Surrogate-model predictions

Calculations on the F(i)-V(Ga) complex in monoclinic Ga2O3 with estimated HSE06 yield a binding energy (positive if they attract) (Fermi level at mid-gap) of 0.94 eV.